| crystal | symmetry | method | ionization potential [eV] |
|---|---|---|---|
| (001)-oriented KTl2BSe3 surface | P2_1/m | ML-r2SCAN+rVV10 | 4.32 |
| (100)-oriented C10H20O2 surface | P2_1 | ML-r2SCAN meta-GGA | 5.64 |
| (100)-oriented Sb4O6 surface | I-43m | ML-r2SCAN+rVV10 | 5.64 |
| (001)-oriented AgCu2TaTe4 surface | P-42m | ML-r2SCAN meta-GGA | 4.34 |
| (001)-oriented K4BaSr3Bi4 surface | P1 | ML-r2SCAN meta-GGA | 2.54 |
| (011)-oriented BaCd2O3 surface | Immm | ML-r2SCAN meta-GGA | 3.36 |
| (10-10)-oriented lanthanum chloride surface | P6_3/m | ML-r2SCAN+rVV10 | 8.13 |
| (100)-oriented Cs3Fe3TeSe4S surface | P-1 | ML-r2SCAN meta-GGA | 4.12 |